Machine-learning estimates, not calculations

crystal, case, theory, remark, (+3/+1) defect level above the top of the valence band [eV]
monoclinic hafnium oxide, Li_Hf–C_O pair, ML-HSE06 hybrid DFT, shallow levels aren't counted, 2.36